# ML estimates for materials that may not exist

ML-r2SCAN+U gives a (001) slab of Ti4V2O11 [P-1] (from the bulk band edges) an ionization energy of 4.9 eV. ML-HSE06 hybrid DFT gives a (001) slab of KTlGa2Te3 [P2/m] (from the bulk band edges) an ionization energy of 3.7 eV.